crystal & space group & system & theory & remark & result \\
\hline
melt-quenched amorphous 60WO$_{3}$-40CaO (mol%) & - & - & ML-r2SCAN+rVV10 & a learned potential made the glass & Young modulus 43.9 GPa \\
NiSi$_{2}$ on β-Ga$_{2}$O$_{3}$(-201) & - & - & ML-r2SCAN & - & interface energy per unit area -0.34 J m⁻² \\
zinc-blende BeTe(110)/cubic Si(111) heterointerface, fit 2 & - & - & ML-r2SCAN+rVV10 with HSE06 band edges & - & valence band offset of BeTe with respect to Si -0.67 eV \\
Ba$_{2}$Au$_{3}$GaSn$_{4}$ & #115 & - & ML-r2SCAN & - & ω$_{p}$ 4.17 eV \\
CeAgSr & #189 & - & ML-HSE06 & - & predicted band gap E$_{g}$ 0.00 eV \\
CuZn$_{2}$GaSe$_{4}$ & #121 & neutral Se-site vacancy ($\mathrm{V_{Se}}$), in the selenium-rich limit & ML-r2SCAN & - & energy of formation 3.33 eV \\
interface of β-(In$_{0.125}$Ga$_{0.875}$)$_{2}$O$_{3}$ with β-AlGaO$_{3}$, strained to β-Al$_{0.25}$Ga$_{1.75}$O$_{3}$ (001) & - & - & an ML model of a dielectric-dependent hybrid with spin–orbit coupling & this method failed a lab check & conduction band offset of β-AlGaO$_{3}$ with respect to β-In$_{0.25}$Ga$_{1.75}$O$_{3}$ 1.11 eV \\
Cu16MgSn7Te8S16 & Cm & (10-1) surface & ML-r2SCAN+rVV10 & - & surface energy γ 0.51 J m⁻² \\
KCa2Pd6 & Fm-3m & - & ML-r2SCAN & - & shear modulus 25.6 GPa \\
interface of PbZr$_{0.75}$Ti$_{0.25}$O$_{3}$ with KNbO$_{3}$, strained to PbSnO$_{3}$ (001) & - & - & an ML model of a dielectric-dependent hybrid with spin–orbit coupling & this method failed a lab check & valence band offset of PbZr$_{0.75}$Ti$_{0.25}$O$_{3}$ with respect to KNbO$_{3}$ 0.62 eV \\
amorphous SiO$_{2}$/HfO$_{2}$ with a mixed-oxide dipole layer (75% Rb, 25% Ac) & - & - & ML-r2SCAN & a learned potential made the glass; this method failed a lab check; the HfO2 is largely crystalline & threshold voltage shift -1.819 V \\
As2Te3 & R-3m & Ge on As's site & ML-DD-RSH-CAM & further charges may be stable & acceptor ionization energy (−/0) 0.03 eV \\